Machine-learning estimates, not calculations

Compound, System, Method, Result
aluminum nitride (AlN), pair made of a K atom occupying an Al lattice site and a Mn atom occupying an Al lattice site, surrogate HSE06, binding energy of the complex for neutral defects (energy released on pairing) 1.29 eV
zinc telluride (ZnTe), "vacancy-assisted diffusion of substitutional Hf on Zn sites, charge state -2", ML-predicted r2SCAN, migration barrier 1.59 eV